Output of a DFT surrogate for possibly hypothetical materials:

Calculations on TiLi2As2 [P-3m1] with ML-r2SCAN+rVV10 yield a density of 4.2 g/cm³.
Calculations on CaYMg2Zn4Ag4 [C2] with ML-r2SCAN meta-GGA yield a density of 6.3 g/cm³.